Estimates only: a machine-learned model predicted what each named method would give, and no value below is a calculation or measurement. Some random noise has been added.

If you need the E_bind for neutral pair from neutral constituents (positive if bound) for a substitutional Sn impurity at the N site paired with an interstitial Mn atom in sinoite (disilicon dinitride oxide), ML-HSE06 gives 5.3 eV.
What does ML-HSE06 give for the E_b for neutral defects (positive means attraction) of a nearest-neighbor Na_i–In_Zn pair in zinc-blende ZnSe? 0.53 eV.
According to ML-HSE06, the complex binding energy (neutral defects, energy released on pairing) for Cu on Si's site next to interstitial W in zinc-blende SiGe (F-43m, an ordered alloy) equals about 1.69 eV.
If ML-r2SCAN is used for a single N atom replacing Ge placed at the ScGe-on-Ge (001) interface (remark: an idealized interface), the resulting interface segregation energy (lowest-energy interface site minus semiconductor bulk site) is -3.15 eV.
The ML-HSE06 data give the E_bind (energy cost of separating the pair) for neutral pair from neutral constituents for the tellurium-beryllium pair (Te_O–Be_Sc) in cubic scandium oxide (Ia-3, No. 206) as about 2.5 eV.
Here the relaxed interfacial work of separation for Sn (100) on LiTaO3 (10-10) with N at an areal density of 3.6 nm^-2 between them (remark: not checked against measurements) is given by ML-r2SCAN as about 0.36 J/m².
Here the E_bind (positive = bound) for neutral defects for a V_Si-Be_Si pair in zinc-blende Si0.5Ge0.5 (ordered alloy) is given by ML-HSE06 as 0.8 eV.
Checked the ML-HSE06 E_bind (isolated defects minus complex) for neutral pair from neutral constituents for a complex of a lithium substitutional on lanthanum and a tantalum substitutional on lanthanum in rhombohedral LaAlO₃ (#167) and got 5.17 eV.
What does ML-HSE06 give for the E_bind (energy cost of separating the pair) for neutral defects of a pair made of beryllium at the germanium position and sulfur at an interstitial site (Be_Ge–S_i) in zincblende Si0.5Ge0.5 (an ordered alloy)? about 1.8 eV.
In ML-r2SCAN, the minimum segregation energy (interface minus semiconductor interior, at the most favourable site) associated with Pt5Ga3 (relaxed from COD 1523253) on Ge (001) with the S_Ge substitutional defect at the interface (remark: an idealized interface) is -2.2 eV.
For a pair made of Ni substituting for Ti and a Ti interstitial in antiferrodistortive O₃SrTi, the binding energy (positive if they attract) (between neutral defects) at the ML-HSE06 level of theory is 7.21 eV.
[ML-HSE06] The binding energy (positive means attraction) for neutral pair from neutral constituents for a Cl interstitial adjacent to a Sc atom occupying a Ga lattice site in GaP is 1.2 eV.
The ML-r2SCAN number for the segregation energy of Se at a site normally held by Si at the interface that SiGe (001) forms with Cr3Si (A15) (remark: an idealized interface) is -2.0 eV.
[ML-HSE06] The pair binding energy (positive = bound) for neutral defects for interstitial N next to interstitial Pt in zinc-blende ZnSe (F-43m) is 2.2 eV.
The ML-HSE06 value of the pairing energy (neutral defects, positive = bound) for the Au-In pair (Au_Si–In_Ge) in zinc-blende Si0.5Ge0.5 (ordered arrangement of the alloy atoms) is about 0.49 eV.
Entry for the ScAg/SiGe (001) heterointerface hosting an interstitial O atom (remark: an idealized interface): ML-r2SCAN segregation energy (dopant energy at the best interface site minus that inside the semiconductor) = -2.4 eV.
Using ML-r²SCAN+rVV10, we find that the separation energy per unit area (after relaxation, impurity kept on the side that minimizes the energy) for the Na (110)/TaN-terminated ε-TaN-type TaN (0001) interface after the addition of 1/4 ML of Cl (remark: this method has passed no lab check, and failed one on pairs that react) is 2.1 J/m².
